Estimated by a model fitted to DFT

compound; system; theory; remark; result
β-silicon nitride; complex of a Si antisite on the N site and interstitial vanadium; estimated HSE; shallow levels aren't counted; charge-state transition level (+1/0) under the CBM 2.73 eV
baddeleyite-type HfO2; Ba on Hf's site next to Sr on Hf's site; ML-estimated HSE06; shallow levels aren't counted; transition level below conduction band (0/-2) 4.14 eV
silicon; Au substituting for Si next to a Ni atom at an interstitial site; surrogate HSE06; shallow levels aren't counted; 0/-1 thermodynamic level below the CBM 0.53 eV